Estimates for ideal, clean interfaces

## Ca(111) on top of B-ended rhombohedral MoB2-structured MoB$_{2}$(0001)
surrogate r²SCAN+rVV10 results
remark: this method has passed no lab check, and failed one on pairs that react
ideal work of separation: 3.25 J/m²

## Pm-3m NdCd(100)/Pnma Ni$_{2}$Si(001)
surrogate r²SCAN+rVV10 results
ideal work of separation: 3.64 J/m²

## Pm-3m Ni$_{3}$Si(111)/P4$_{2}$/mbc SeO$_{2}$(100)
surrogate r²SCAN+rVV10 results
remark: this method failed a lab check: work of separation
ideal work of separation: 0.79 J/m²

## CoAl(110) on top of rock salt-structured BaO(110)
surrogate r²SCAN+rVV10 results
remark: this method failed a lab check: a work of adhesion's change between two substrates
ideal work of separation: 1.14 J/m²

## Fm-3m ZrN(100)/Fm-3m Ni(100)
surrogate r²SCAN+rVV10 results
ideal work of separation: 2.96 J/m²

## Pm-3m NdHg(110) on P213 RhSi(110)
surrogate r²SCAN+rVV10 results
ideal work of separation: 2.52 J/m²

## Li(110) on GeO2(101) (rutile structure)
surrogate r²SCAN+rVV10 results
remark: this method failed a lab check: a work of adhesion's change between two substrates
ideal work of separation: 3.55 J/m²

## Cmcm ScSi(111)/I4$_{1}$md NbP(001)
surrogate r²SCAN+rVV10 results
ideal work of separation: 3.47 J/m²

## Pbcn FeAl$_{3}$Si$_{2}$(001)/Pm-3m ZrIr$_{3}$(100)
surrogate r²SCAN+rVV10 results
ideal work of separation: 5.82 J/m²

## I4/mcm CoSn$_{2}$(101)/Fm-3m Cu(110)
surrogate r²SCAN+rVV10 results
ideal work of separation: 2.31 J/m²

## P6$_{3}$/mmc Sc$_{2}$O$_{2}$S(0001)/Fm-3m PbS(110)
surrogate r²SCAN+rVV10 results
ideal work of separation: 0.46 J/m²

## Pt(111) on top of rock salt-structured NaF(110)
surrogate r²SCAN+rVV10 results
remark: this method failed a lab check: a work of adhesion's change between two substrates
ideal work of separation: 0.58 J/m²

## Fddd Ag$_{2}$SeO$_{4}$(011)/Pnma LaInO$_{3}$(100)
surrogate r²SCAN+rVV10 results
ideal work of separation: 1.26 J/m²

## Fm-3m NiSi$_{2}$(110)/Pm-3m ScRh$_{3}$(100)
surrogate r²SCAN+rVV10 results
ideal work of separation: 4.52 J/m²

## P6$_{3}$mc MoN(11-20)/P6$_{3}$/mmc V$_{2}$GaC(0001)
surrogate r²SCAN+rVV10 results
ideal work of separation: 5.09 J/m²

## Im-3m Nb(110)/P-31c Ti$_{6}$O(10-10)
surrogate r²SCAN+rVV10 results
ideal work of separation: 4.08 J/m²

## Pm-3m Ti3InN(100) on P-3m1 Ta2C(10-10)
surrogate r²SCAN+rVV10 results
ideal work of separation: 5.04 J/m²

## Pm-3m Ca$_{3}$SnO(110)/Fm-3m CdF$_{2}$(110)
surrogate r²SCAN+rVV10 results
ideal work of separation: 2.28 J/m²

## P-3m1 Pr$_{2}$O$_{3}$(0001)/Cmc2$_{1}$ Al$_{4}$CO$_{4}$(110)
surrogate r²SCAN+rVV10 results
ideal work of separation: 1.46 J/m²

## Fd-3m MgCu$_{2}$(100)/R-3c AlF$_{3}$(10-14)
surrogate r²SCAN+rVV10 results
remark: this method failed a lab check: work of separation
ideal work of separation: 0.82 J/m²

## Pm-3m ZrRu(110) on Pm-3m TmTl(111)
surrogate r²SCAN+rVV10 results
ideal work of separation: 2.78 J/m²

## F-43m InP(111)A/P6$_{3}$/mmc Li$_{3}$P(10-10)
surrogate r²SCAN+rVV10 results
ideal work of separation: 1.19 J/m²

## P4/mmm FePt(100) on Fm-3m ZrO2(111)
surrogate r²SCAN+rVV10 results
remark: this method failed a lab check: work of separation
ideal work of separation: 1.4 J/m²

## P4/nmm ZrS(001)/P4$_{2}$/n Nb$_{3}$Si(100)
surrogate r²SCAN+rVV10 results
ideal work of separation: 2.26 J/m²

## Cmcm LaRh(001)/P-3m1 SnSe$_{2}$(0001)
surrogate r²SCAN+rVV10 results
remark: this method failed a lab check: work of separation
ideal work of separation: 2.37 J/m²

## P4/nmm BaHfN$_{2}$(001)/I-42d CuGaTe$_{2}$(110)
surrogate r²SCAN+rVV10 results
ideal work of separation: 0.56 J/m²

## Cmcm HfSi$_{2}$(010)/F-43m CdSe(110)
surrogate r²SCAN+rVV10 results
remark: this method failed a lab check: work of separation
ideal work of separation: 1.51 J/m²

## P4$_{1}$32 Mo$_{3}$Al$_{2}$C(110)/Im-3m Cr(110)
surrogate r²SCAN+rVV10 results
ideal work of separation: 3.67 J/m²

## Pbam Ru5Si3(010) on Cmcm Y3Ge4(001)
surrogate r²SCAN+rVV10 results
ideal work of separation: 3.22 J/m²

## P-6m2 TaN(10-10)/Pm-3m RbAu(100)
surrogate r²SCAN+rVV10 results
remark: this method failed a lab check: work of separation
ideal work of separation: 0.65 J/m²

## P4/mmm PdHg(101)/R32 Ni$_{3}$S$_{2}$(10-11)
surrogate r²SCAN+rVV10 results
ideal work of separation: 1.4 J/m²

## Im-3m Mo(110)/P6/mmm YGa$_{2}$(10-11)
surrogate r²SCAN+rVV10 results
ideal work of separation: 3.31 J/m²